# Surrogate-model predictions for possibly hypothetical materials (not simulated directly)

Hg₂Zn₃Te₅ (mercury zinc telluride) in P4̄m2 was studied in ML-HSE06, where its estimated bandgap energy equals 1.1 eV.
Pnma MoO3(100) on Pnma YCrO3(001) was studied in ML-r²SCAN+rVV10 with HSE06 band edges, where its VBO (MoO₃ − YCrO₃) equals -1.6 eV.
the Rh(110)/single-layer WSSe (S side down) junction was studied in ML-r²SCAN+rVV10 with HSE06 band edges (remark: this method failed a lab check), where its Schottky barrier Φn equals 0.8 eV.
Within ML-r2SCAN, Zr2Rh on 6H-SiC(000-1) is found to have an interface energy per unit area of 0.8 J/m^2.
orthorhombic MgGeN₂(010) covered by monoclinic ZrSe₃(001) was studied in ML-r²SCAN+rVV10 (remark: this method failed a lab check), where its work of separation equals 0.4 J/m^2.
Within ML-r2SCAN, the LaPd₃/GaN(0001̄) metal-semiconductor junction is found to have an interface energy per unit area of 1.2 J/m^2.
Ru and Au on each other's sites in Mg14Ru5Au21 in Im-3m (charge: 0) was studied in ML-r2SCAN, where its energy required to interchange two atoms on nearby lattice sites equals 0.3 eV.
Within ML-r2SCAN, Ti3Ta7V2Cr18 in R3m is found to have a plasma frequency ωp of 3.5 eV.
the ZrB₂/4H-SiC(0001̄) metal-semiconductor junction was studied in ML-r²SCAN with HSE06 band edges (remark: this method failed a lab check), where its Schottky barrier Φn equals 0.4 eV.
Se8H13ClY4O3 in C2 was studied in ML-r²SCAN+rVV10, where its conduction-band effective mass equals 2.0 m₀.
Within ML-r²SCAN+rVV10, Au19H13N3 in I4/m is found to have an E_f of 0.1 eV atom⁻¹.
the Y-La-Bi compound Y₂LaBi₂ in Pnma was studied in ML-r²SCAN+rVV10, where its bulk elastic modulus equals 56 GPa.
Within ML-r2SCAN, crystalline Ti₃HfN₄ in contact with a-Al₂O₃ (remark: a learned potential made the glass; this method failed a lab check) is found to have a WF_eff of 3.3 eV.
Within ML-r2SCAN, VIr on Ga2AsSb(110) is found to have an interface energy per unit area of 1.0 J/m^2.
Within ML-HSE06, Mn₄Ni₁₅Sb (manganese nickel antimonide) in P4/mmm is found to have an estimated bandgap energy of 0.0 eV.
Within ML-HSE06+SOC, the junction between MgZnO (31.25% Mg) and GaN, pseudomorphic on GaN(0001) (remark: this method failed a lab check) is found to have a CBO (GaN − Mg₀.₃₁₂₅Zn₀.₆₈₇₅O) of -0.1 eV.
LiMn₇Fe₄O₁₈ (lithium manganese iron oxide) in I4₁/a was studied in ML-r²SCAN+U (remark: without LO-TO splitting), where its ω_max(Γ) equals 700 1/cm.
Within ML-r²SCAN+rVV10, a (111)-oriented surface of Cs-Ca-Cd-Bi compound Cs₂CaCdBi₂ in P4̄m2 is found to have an ionization potential (IP) of 2.8 eV.
Within ML-PBEsol, Nb₅N₄ (niobium nitride) in R3̄m is found to have an electron-phonon resistivity at 300 K of 41 uOhm cm.
Within ML-r²SCAN+rVV10, melt-quenched amorphous aluminum calcium silicon oxynitride (Al₀.₆₅Ca₀.₂₇Si₀.₀₈O₀.₈₂₄N₀.₃₈₈) (remark: a learned potential made the glass) is found to have a density of 3.0 g/cc.
Within ML-r²SCAN+rVV10 on a learned potential's paths, interstitial Ra (Raᵢ) diffusion in Ra₃GeO in Pnma (ion charge: 2, path: the easiest) is found to have a diffusion barrier of 0.1 eV.
Within ML-r2SCAN, CsSmCr₂O₈ (cesium samarium chromium oxide) in P3̄m1 is found to have a conduction-band effective mass of 2.2 m₀.
Within ML-HSE06+SOC, the junction between In₀.₆₂₅Al₀.₃₁₂₅Ga₀.₀₆₂₅P and AlGaAs (68.75% Al), pseudomorphic on InP(110) (remark: this method failed a lab check) is found to have a CBO (Al₀.₆₈₇₅Ga₀.₃₁₂₅As − In₀.₆₂₅Al₀.₃₁₂₅Ga₀.₀₆₂₅P) of 0.1 eV.
Within ML-r2SCAN, W2InF6 in P3 (remark: without LO-TO splitting) is found to have an ω_max(Γ) of 544 1/cm.
Within an ML model of a dielectric-dependent hybrid+SOC, the junction between SrSnO₃ and PbHf₀.₂₅Ti₀.₇₅O₃, pseudomorphic on Ca₀.₅Pb₀.₅HfO₃(001) (remark: this method failed a lab check) is found to have a VBO (SrSnO₃ − PbHf₀.₂₅Ti₀.₇₅O₃) of -1.7 eV.
Within ML-r²SCAN+U, a (011̄2)-oriented surface of HgSr₃O₄ (mercury strontium oxide) in P3̄m1 is found to have an ionization potential (IP) of 4.2 eV.
Within ML-r²SCAN+rVV10 with HSE06 band edges, the Ta₂Se/single-layer InSe junction (remark: this method failed a lab check) is found to have a Schottky barrier Φn of 0.1 eV.
Within ML-r2SCAN, the Co₂Si/Si(110) metal-semiconductor junction, with As segregation is found to have an interface energy per unit area of 0.5 J/m^2.
Within ML-r2SCAN, Ca₄OCl₆ in P6̄m2 (remark: without LO-TO splitting) is found to have an ω_max(Γ) of 438 1/cm.
Within ML-r2SCAN, the (01-12) surface of Ti4NbS8 in R-3m is found to have a surface formation energy of 0.5 J/m^2.
Within ML-r2SCAN, v_{Nb} (q = 0) in Zr-Nb-Ga compound ZrNbGa in P6₃/mmc (Nb-rich) is found to have a ΔEf of 2.3 eV.
Within ML-r2SCAN, the VNi₃/GaN(0001) metal-semiconductor junction is found to have an interface energy per unit area of 2.0 J/m^2.